These calculated values have been blurred a little, so none is exact.

Our approximate r2SCAN with HSE06 band edges estimate of the electron Schottky barrier for the Gd/InAlP$_2$(110) interface (remark: this method failed a lab check: a barrier's change between two contacts on one III–V crystal; this method failed a lab check: a barrier's change between two nitrides or other such compounds on Si or Ge; 4f levels left out) is 1.06 eV.
Result for Cu as an interstitial at the interface of AlN on GaN(0001) (2.85×10¹⁴ per cm²), approximate HSE06 level, interstitial site energy in the bulk-like region of AlN, referenced to the main interfacial site: 0.51 eV.
The pairing energy ((Mg$_\text{Hf}$–Sc$_\text{Hf}$)$^{1-}$ from Mg$_\text{Hf}^{0}$ + Sc$_\text{Hf}^{1-}$, positive = bound) that approximate HSE06 assigns to a complex of Mg incorporated on the Hf sublattice and Sc incorporated on the Hf sublattice in ordered Hf$_{0.5}$Zr$_{0.5}$O$_2$ (Pc, ordered arrangement of the alloy atoms) (remark: the host may rearrange around Mg_Hf(0)) is about 0.74 eV.
Note that the approximate HSE06 relative energy (Si site in bulk-like Si$_{0.75}$Ge$_{0.25}$ vs. main interface site) for substitutional Mg on Ge or Si sites at the Si/Si$_{0.75}$Ge$_{0.25}$(001) heterointerface (1.66×10¹⁴ cm⁻²) (remark: the alloy is an ordered stand-in) is 0.06 eV.
At the approximate r²SCAN level, the energy relative to the main interface site (Sb site, third atomic layer of GaSb) for Bi incorporated on the Sb sublattice at the InAs-on-GaSb(001) interface (1.33×10¹⁴ cm⁻²) is about -0.04 eV.
